K₄HgSb₂ (space group R3̄m) by ML-GW (G0W0 from r²SCAN) -> estimated band gap 1.98 eV
Hf₁₅SnO₃₂ (space group P1) by ML-HSE06 hybrid DFT -> estimated band gap 5.56 eV
Cs₄NiScAs₄ (space group C2) by ML-HSE06 hybrid DFT -> estimated band gap 1.01 eV
Ca₃Zn₃Se₂O₄ (space group Pm) by ML-HSE06 hybrid DFT -> estimated band gap 2.97 eV
Zr₂SiSnS₂ (space group P4mm) by ML-HSE06 hybrid DFT -> estimated band gap 0.00 eV
Li₄ZnP₂ (space group R3̄m) by ML-HSE06 hybrid DFT -> estimated band gap 1.64 eV
BaZnSe2 (space group Pmc21) by ML-HSE06 hybrid DFT -> estimated band gap 2.01 eV
MgIn₂HfO₆ (space group R3) by ML-HSE06 hybrid DFT -> estimated band gap 4.32 eV
Ba₃CuO₄ (space group Pnnm) by ML-HSE06 hybrid DFT -> estimated band gap 3.04 eV
Ca9Ti2Nb4V2ZnO27 (space group C2) by ML-HSE06 hybrid DFT -> estimated band gap 2.28 eV
Na₉Sc₂Al₉O₂₁ (space group C2/m) by ML-HSE06 hybrid DFT -> estimated band gap 5.97 eV
SrLaLuO₄ (space group Cmc2₁) by ML-HSE06 hybrid DFT -> estimated band gap 4.96 eV
BiGa₂O₂(PO₄) (space group C2/c) by ML-HSE06 hybrid DFT -> estimated band gap 3.92 eV
HgBeS₂ (space group I4̄2d) by ML-HSE06+D3 -> estimated band gap 2.60 eV
AlOF (space group P42/m) by ML-HSE06 hybrid DFT -> estimated band gap 7.22 eV
BeHfN₂ (space group I4̄2d) by an ML model of an optimally tuned hybrid with spin-orbit coupling -> estimated band gap 3.76 eV
Ti₄O₅H₆ (space group P1) by ML-HSE06 hybrid DFT -> estimated band gap 0.99 eV
CdBr2 (space group Ibam) by ML-HSE06+D3 -> estimated band gap 3.93 eV
Sr5MgSe6 (space group C2/m) by ML-HSE06 hybrid DFT -> estimated band gap 3.11 eV
Ba₃SiGeO₇ (space group I4mm) by ML-HSE06 hybrid DFT -> estimated band gap 4.06 eV
AuInS₂ (space group R3̄m) by ML-HSE06 hybrid DFT -> estimated band gap 1.73 eV
K2ThF6 (space group P-62m) by ML-HSE06 hybrid DFT -> estimated band gap 9.09 eV
SrLa₂MoO₆ (space group P2₁/c) by ML-HSE06 hybrid DFT -> estimated band gap 1.82 eV
Cs₃Sb₂Y₃Se₆ (space group R3̄m) by ML-HSE06 hybrid DFT -> estimated band gap 0.80 eV